Calculated results with some random noise added

crystal	system	functional	remark	acceptor level (0/-1) above Ev [eV]
GaN	nearest-neighbor Ca(Ga)–V(Ga) pair	approximate HSE06 hybrid DFT	the host may rearrange around Ca_Ga–v_Ga(0); the host may rearrange around Ca_Ga–v_Ga(-1); Ca_Ga–v_Ga can rearrange into a lower defect	1.7